Estimated by a model fitted to DFT

Task: estimate the surrogate HSE06 result for the Mg_Ga-N_i complex in InGaZnO4 in P2/m (an ordered alloy).
Answer: binding energy (positive if they attract) (between neutral defects) 2.07 eV

Task: estimate the ML-HSE06 result for interstitial Sn atoms, q = +4 in SiC in P63mc (4H).
Answer: energy barrier for diffusion (excluding formation) 3.59 eV

Q: What does ML-HSE06 give for substitutional Si on the O site next to Mo on the Zr sublattice in monoclinic ZrO2 in P21/c?
A: The binding energy (positive if they attract) (Mo_Zr(-1) + Si_O(-2) → Mo_Zr–Si_O(-3)) is 0.49 eV.

Q: What does ML-r2SCAN give for vanadium migration by the interstitial mechanism in SiGe in F-43m (ordered zinc-blende, charge +2)?
A: The migration barrier is 1.5 eV.

Task: estimate the estimated HSE06 result for the As_Si-N_i pair in α-quartz SiO2 (remark: shallow levels aren't counted).
Answer: +1/0 thermodynamic level (from VBM) 1.76 eV

Task: estimate the surrogate HSE06 result for the nearest-neighbour pair of interstitial Li and F at a site normally held by N in h-BN (remark: shallow levels aren't counted).
Answer: transition level above valence band (+1/-1) 3.57 eV

Task: estimate the estimated HSE06 result for Zn-site Ba with an adjacent Zn vacancy, q = -2 in zinc-blende ZnS.
Answer: migration barrier 1.86 eV

Q: What does ML-predicted HSE06 give for the Mg_Al-O_i pair in w-AlN?
A: The charge-conserving binding energy for Mg_Al(-1) + O_i(0) → Mg_Al–O_i(-1) is 0.4 eV.

Q: What does surrogate r2SCAN give for N interstitial carrying total charge -1 in Y2O3 (bixbyite)?
A: The migration barrier is 1.6 eV.

Q: What does ML-estimated HSE06 give for Mg on Si's site next to S on N's site in β-Si3N4 (remark: shallow levels aren't counted)?
A: The transition level above valence band (-1/-3) is 5.66 eV.

Q: What does ML-predicted HSE06 give for a magnesium atom occupying a tungsten site paired with zirconium replacing a tungsten atom in bulk 2H-WSe2?
A: The neutral complex dissociation energy is 0.8 eV.

Q: What does ML-HSE06 give for a complex of a single P atom replacing Zr and an interstitial Cu atom at nearest-neighbour separation in Hf0.5Zr0.5O2 in hafnia's polar orthorhombic form, with Hf and Zr in alternate (001) planes (remark: shallow levels aren't counted)?
A: The transition level above valence band (+4/+3) is 0.45 eV.

Q: What does ML-estimated HSE06 give for an Ag_Si substitution next to a Li atom at an interstitial site in silicon (remark: shallow levels aren't counted)?
A: The CBM-referenced depth of ε(0/-1) is 0.37 eV.

Q: What does estimated HSE06 give for Zn at a La site paired with Zr in place of one La atom in rhombohedral LaAlO3?
A: The equilibrium binding energy at mid-gap is 0.39 eV.

Q: What does ML-predicted HSE06 give for a F_O substitution next to substitutional Re on the Hf sublattice in polar orthorhombic HfO2 (remark: shallow levels aren't counted)?
A: The thermodynamic charge transition level (-2/-3) from the valence band is 5.17 eV.

Q: What does ML-estimated HSE06 give for Cl on O's site next to interstitial F in tetragonal SrTiO3?
A: The E_B (neutral) is 2.91 eV.

Task: estimate the estimated HSE06 result for Hf replacing a Mo atom beside substitutional Al on the Mo sublattice in 2H-MoS2.
Answer: binding energy (positive if they attract) (between neutral defects) 0.3 eV

Q: What does ML-HSE06 give for O at a site normally held by Sc and one Ti atom in place of a host Sc atom on neighbouring sites in bixbyite Sc2O3?
A: The binding energy (positive if they attract) (O_Sc(0) + Ti_Sc(+1) → O_Sc–Ti_Sc(+1)) is 0.57 eV.

Q: What does ML-HSE06 give for the Se_O-V_Ga pair in beta-Ga2O3 in C2/m (remark: shallow levels aren't counted)?
A: The ε(+4/+3) measured down from the conduction band edge is 3.06 eV.

Task: estimate the ML-estimated HSE06 result for the nearest-neighbour pair of the N vacancy and a single N vacancy in wurtzite GaN.
Answer: Fermi-level-dependent binding energy at the valence band's top -1.73 eV

Task: estimate the estimated HSE06 result for W replacing a Zr atom beside a C_O substitution in zircon, ZrSiO4.
Answer: binding energy of the 0 complex 2.7 eV

Q: What does ML-predicted HSE06 give for the S-on-O substitution as a nearest neighbour of the P_Sn substitutional defect in rutile SnO2 (remark: shallow levels aren't counted)?
A: The E(+7/+5) − E_VBM is 0.35 eV.

Q: What does ML-estimated HSE06 give for S migration by the vacancy mechanism in ZnTe in F-43m (zinc-blende, on Te's site, paired with a vacancy of Te, charge +2)?
A: The activation energy for migration is 1.43 eV.

Q: What does ML-predicted HSE06 give for Zn on Be's site next to interstitial Ni in wurtzite BeO?
A: The binding energy (positive if they attract) (Zn_Be(0) + Ni_i(+2) → Zn_Be–Ni_i(+2)) is 0.18 eV.

Task: estimate the ML-HSE06 result for Be at a site normally held by Al adjacent to Ti substituting for Al in theta-Al2O3.
Answer: pair binding energy (Be_Al(-1) + Ti_Al(+1) → Be_Al–Ti_Al(0)) 0.73 eV

Q: What does estimated HSE06 give for the first-neighbour pair formed by Ti on the In sublattice and the H_i defect in In0.5Ga0.5As, with In and Ga in alternate (001) planes (the real alloy is mostly random)?
A: The binding energy of the pair in charge state +2 is -0.25 eV.

Task: estimate the ML-predicted HSE06 result for a single Cu atom replacing Ga adjacent to Al substituting for Ga in zinc-blende GaAs.
Answer: binding energy (positive if they attract) (Al_Ga(0) + Cu_Ga(0) → Al_Ga–Cu_Ga(0)) 0 eV

Task: estimate the ML-estimated HSE06 result for carbon at a lanthanum site next to interstitial oxygen in hexagonal La2O3 in P-3m1 (remark: shallow levels aren't counted).
Answer: E(+3/+2) − E_VBM 0.73 eV

Q: What does surrogate HSE06 give for the +3 state of diffusing Hf interstitials in Cu2O in Pn-3m (cuprite)?
A: The migration barrier is 0.9 eV.

Q: What does ML-estimated HSE06 give for a complex of Ca on the Si site and a Fe atom occupying a Si site in sinoite (Si2N2O)?
A: The binding energy of the complex formed via Ca_Si(+1) + Fe_Si(0) → Ca_Si–Fe_Si(+1) is 1 eV.

Task: estimate the surrogate r2SCAN result for diffusing C interstitials, q = +2 in zinc-blende CdTe.
Answer: migration barrier 0.79 eV

Q: What does ML-estimated HSE06 give for Cd on In's site next to Y on In's site in bixbyite In2O3?
A: The binding energy for E_F pinned at the conduction band's bottom is 0.05 eV.